Machine-learning estimates, not calculations

When a monoclinic Pt5Se4(001)/triclinic Te3SeO8(001) stack is calculated with estimated r2SCAN+rVV10 (remark: this method failed a lab check: work of separation), the work of separation W_sep is 0.3 J/m2.
When an orthorhombic Pt2Ge3(001)/orthorhombic PdSi(101) stack is calculated with estimated r2SCAN+rVV10, the work of separation W_sep is 2.2 J/m2.
When a bcc Li(110)/tetragonal AlGaAs2(100) [zincblende (110)] stack is calculated with estimated r2SCAN+rVV10 (remark: this method failed a lab check: work of separation), the work of separation W_sep is 1.5 J/m2.
We ran estimated r2SCAN+rVV10 on P6/mmm YbSi2(10-11) on Pm-3m NbIr3(111) and found that its work of separation W_sep is 3.5 J/m2.
When P63/mmc NiSb(0001) on R-3 MgTiO3(0001) is calculated with estimated r2SCAN+rVV10 (remark: this method failed a lab check: work of separation), the work of separation W_sep is 1.3 J/m2.
When Ga(010) on VB(111) (CrB structure) is calculated with estimated r2SCAN+rVV10 (remark: this method has passed no lab check, and failed one on pairs that react), the work of separation W_sep is 2.7 J/m2.
We ran estimated r2SCAN+rVV10 on an orthorhombic PtGe2(101)/cubic ZrRh3(100) stack and found that its work of separation W_sep is 3.8 J/m2.
When a cubic ScSb(100)/orthorhombic Sb2Se3(100) stack is calculated with estimated r2SCAN+rVV10 (remark: this method failed a lab check: work of separation), the work of separation W_sep is 0.3 J/m2.
We ran estimated r2SCAN+rVV10 on a tetragonal Zr5Te4(110)/cubic ZnSe(110) stack (remark: this method failed a lab check: work of separation) and found that its work of separation W_sep is 0.5 J/m2.
When a hexagonal SrAgP(10-14)/tetragonal GeO2(100) stack is calculated with estimated r2SCAN+rVV10, the work of separation W_sep is 0.9 J/m2.
We ran estimated r2SCAN+rVV10 on Pm-3m TbMg(100) on Fm-3m K2S(111) (remark: this method failed a lab check: work of separation) and found that its work of separation W_sep is 0.6 J/m2.
When a fcc Cu(100)/trigonal Ti2O(0001) stack is calculated with estimated r2SCAN+rVV10, the work of separation W_sep is 4.3 J/m2.
When a fcc Ni(110)/rhombohedral SnSb2Te4(0001) stack is calculated with estimated r2SCAN+rVV10 (remark: this method failed a lab check: work of separation), the work of separation W_sep is 2.2 J/m2.
We ran estimated r2SCAN+rVV10 on the interface between Sr(111) and CaTiO3(001) (remark: this method failed a lab check: a work of adhesion's change between two substrates) and found that its work of separation W_sep is 1 J/m2.
We ran estimated r2SCAN+rVV10 on an antifluorite Rh2P(111)/C15 YRh2(111) stack and found that its work of separation W_sep is 3.3 J/m2.
When the interface between Sc(0001) and NbSi2(0001) is calculated with estimated r2SCAN+rVV10 (remark: this method has passed no lab check, and failed one on pairs that react), the work of separation W_sep is 3.8 J/m2.
When a cubic ZrO2(110)/cubic Cs2TeCl6(110) stack is calculated with estimated r2SCAN+rVV10, the work of separation W_sep is 0.4 J/m2.
When Cmcm NiB(010) on R3c LiNbO3(11-20) is calculated with estimated r2SCAN+rVV10 (remark: this method failed a lab check: work of separation), the work of separation W_sep is 1 J/m2.
We ran estimated r2SCAN+rVV10 on a tetragonal V8N(100)/half-Heusler YNiSb(100) stack (remark: this method failed a lab check: work of separation) and found that its work of separation W_sep is 3 J/m2.
We ran estimated r2SCAN+rVV10 on the interface between RuAl(110) and KTaO3(110) (remark: this method failed a lab check: a work of adhesion's change between two substrates) and found that its work of separation W_sep is 1 J/m2.
When an orthorhombic Cr3C2(001)/tetragonal NbTe4(110) stack is calculated with estimated r2SCAN+rVV10, the work of separation W_sep is 2.2 J/m2.
We ran estimated r2SCAN+rVV10 on a FeB-type ZrGe(010)/hexagonal Tc(0001) stack and found that its work of separation W_sep is 3.6 J/m2.
We ran estimated r2SCAN+rVV10 on Fm-3m LaBi(100) on Pm-3m Ba3SnO(100) and found that its work of separation W_sep is 0.9 J/m2.
When Fm-3m AcH2(111) on P63/mmc Ti2GaN(0001) is calculated with estimated r2SCAN+rVV10, the work of separation W_sep is 2.3 J/m2.